Machine-learning estimates, not calculations

formula & method & remark & work of separation W$_{sep}$ [J/m^2] \\
\hline
Sc(0001) on C-ended Ti3AlC(001) (antiperovskite structure) & estimated r2SCAN+rVV10 & this method has passed no lab check, and failed one on pairs that react & 3.26 \\
Fm-3m DyH2(111) on P63/mmc YCuO2(11-20) & estimated r2SCAN+rVV10 & this method failed a lab check: work of separation & 1.43 \\